A fitted model's guesses for known or invented materials (not first-principles results)

## C$_7$H$_5$IO in P2$_1$2$_1$2$_1$
ML-r²SCAN results
static dielectric constant ε$_0$: 4.22

## GePbS$_{16}$Sn$_{14}$ in P1
ML-r2SCAN and r2SCAN+rVV10 results
static dielectric constant ε$_0$: 33.3

## As$_3$Ba$_3$N$_7$ in P2/c
ML-r²SCAN results
static dielectric constant ε$_0$: 14.8

## Ba$_3$Si$_2$Sr in Pmc2$_1$
ML-r²SCAN results
static dielectric constant ε$_0$: 33.1

## CCuGdInO$_6$ in P2$_1$/m
ML-r2SCAN+U, with HSE06's ε∞ results
static dielectric constant ε$_0$: 13.2

## Cs2MgV2Se6S2 in P-1
ML-r2SCAN and r2SCAN+rVV10 results
static dielectric constant ε$_0$: 7.8

## Cd3Zn2Se4S in Imm2
ML-r²SCAN results
static dielectric constant ε$_0$: 9.8

## Al$_3$CdNa$_3$O$_{22}$Zn$_7$ in Fd$\bar{3}$m
ML-r²SCAN results
static dielectric constant ε$_0$: 11.0

## AgSe$_2$Y in P2$_1$2$_1$2$_1$
ML-r²SCAN results
static dielectric constant ε$_0$: 16.7

## O$_6$ScTm$_3$ in R$\bar{3}$
ML-r²SCAN results
static dielectric constant ε$_0$: 12.6

## O$_8$RaSrTb$_2$Y$_2$ in P1
ML-r²SCAN results
static dielectric constant ε$_0$: 22.3

## CsLuMo$_2$O$_8$ in P$\bar{3}$m1
ML-r²SCAN results
static dielectric constant ε$_0$: 7.3

## RaYF5 in No. 15
ML-r²SCAN results
static dielectric constant ε$_0$: 10.2

## Sr3Sb2O3Se4 in P63
ML-r2SCAN+U and HSE06 results
static dielectric constant ε$_0$: 13.5

## AgCS2 in C2/c
ML-r²SCAN results
static dielectric constant ε$_0$: 9.4

## Be$_6$Br$_2$Cl$_3$N$_5$Sr$_4$ in P4/mmm
ML-r²SCAN results
static dielectric constant ε$_0$: 10.5

## MgSe in Fm-3m
ML-HSE06 results
static dielectric constant ε$_0$: 17.4

## CoO$_3$Pt in C2/c
ML-r2SCAN+U and HSE06 results
static dielectric constant ε$_0$: 10.6

## B$_3$Cd$_6$Cu$_3$S$_{17}$Sr$_6$ in I$\bar{4}$
ML-r²SCAN results
static dielectric constant ε$_0$: 13.9

## MnRb$_2$Te$_2$ in Ibam
ML-r2SCAN+rVV10 and HSE06 results
static dielectric constant ε$_0$: 6.6

## C$_{16}$H$_{12}$N$_6$O$_2$ in P2$_1$/c
ML-r²SCAN results
static dielectric constant ε$_0$: 4.17

## K$_2$Rh$_3$S$_4$ in Fmmm
ML-HSEsol results
static dielectric constant ε$_0$: 10.3

## Cu$_2$O$_3$Si in C2
ML-r2SCAN+D4 results
static dielectric constant ε$_0$: 7.7

## BBiCrPTe$_6$ in Imm2
ML-r2SCAN and r2SCAN+rVV10 results
static dielectric constant ε$_0$: 24.7